{"formula": "As4O7Po", "sg": "P21/c", "xc": "ML-G0W0 with spin-orbit coupling", "predicted bandgap [eV]": 4.12}
{"formula": "RbGaSiTeO", "sg": "C2", "xc": "ML-HSE06", "predicted bandgap [eV]": 1.72}